Estimated by a model fitted to DFT

surrogate r2SCAN+rVV10 gives a film of Ag(111) on GaF$_3$(0001) (remark: this method failed a lab check: work of separation) a work of separation of 0.46 J/m².

surrogate r2SCAN+rVV10 predicts that a film of Sn(110) on HfTe$_2$(0001) has a work of separation of 0.38 J/m².

surrogate r2SCAN+rVV10 gives a film of CuAl(001) on LiAlGe(110) (remark: this method failed a lab check: work of separation) a work of separation of 1.98 J/m².

surrogate r2SCAN+rVV10 predicts that Ce(001) on NiGe(111) (remark: this method has passed no lab check, and failed one on pairs that react) has a work of separation of 2.95 J/m².

surrogate r2SCAN+rVV10 gives P63/mmc MnBi(10-10) on Cmcm NbB(111) a work of separation of 2.18 J/m².

surrogate r2SCAN+rVV10 predicts that a film of Nb$_3$Au(100) on Nb$_3$Al$_2$C(100) has a work of separation of 4.61 J/m².

surrogate r2SCAN+rVV10 gives a film of Ti$_3$InN(100) on BaSnO$_3$(100) (remark: this method failed a lab check: work of separation) a work of separation of 3.95 J/m².

surrogate r2SCAN+rVV10 predicts that a film of TiN(100) on CaCN$_2$(01-12) (remark: this method failed a lab check: work of separation) has a work of separation of 0.8 J/m².

surrogate r2SCAN+rVV10 gives a film of CdO(100) on Cs$_2$P$_3$(111) a work of separation of 0.44 J/m².

surrogate r2SCAN+rVV10 predicts that P21/m HfTe3(001) on I-42m Cu2CdSnS4(001) (remark: this method failed a lab check: work of separation) has a work of separation of 0.39 J/m².

surrogate r2SCAN+rVV10 gives a film of LaSn$_3$(110) on V$_3$Sb(100) a work of separation of 2.36 J/m².

surrogate r2SCAN+rVV10 gives a film of Ru(10-11) on KCl(110) (remark: this method failed a lab check: work of separation) a work of separation of 0.61 J/m².

surrogate r2SCAN+rVV10 gives a film of AlB2-type YSi$_2$(10-10) on ZrRu(111) a work of separation of 4.62 J/m².

surrogate r2SCAN+rVV10 gives a film of Pb(110) on Ca$_2$Ge(100) (remark: this method failed a lab check: work of separation) a work of separation of 1.21 J/m².

surrogate r2SCAN+rVV10 gives a film of Cs(110) on In(001) a work of separation of 0.68 J/m².

surrogate r2SCAN+rVV10 gives Pm-3m TbHg(110) on P63/mmc Na3Sb(0001) (remark: this method failed a lab check: work of separation) a work of separation of 0.87 J/m².

surrogate r2SCAN+rVV10 gives a film of MoP$_2$(010) on NbGe$_2$(10-11) a work of separation of 2.08 J/m².

surrogate r2SCAN+rVV10 predicts that CoAl(110) on TaN-ended ε-TaN-type TaN(0001) (remark: this method has passed no lab check, and failed one on pairs that react) has a work of separation of 2.65 J/m².

surrogate r2SCAN+rVV10 predicts that P4/mmm FePt(100) on C2/m TaTe2(20-1) has a work of separation of 1.59 J/m².

surrogate r2SCAN+rVV10 predicts that Na(110) on CaTiO$_3$(001) (remark: this method failed a lab check: a work of adhesion's change between two substrates) has a work of separation of 0.69 J/m².

surrogate r2SCAN+rVV10 gives a film of HfMo$_2$(110) on LaGa$_2$(0001) a work of separation of 3.78 J/m².

surrogate r2SCAN+rVV10 gives a film of CuSe$_2$(101) on Zn$_2$SnO$_4$(001) [spinel (100)] (remark: this method failed a lab check: work of separation) a work of separation of 0.85 J/m².

surrogate r2SCAN+rVV10 gives a film of Ti$_2$GaN(0001) on hexagonal CdS(0001)B (remark: this method failed a lab check: work of separation) a work of separation of 3.78 J/m².

surrogate r2SCAN+rVV10 gives P-6m2 WC(11-20) on I4/mmm K2HgO2(110) (remark: this method failed a lab check: work of separation) a work of separation of 2.43 J/m².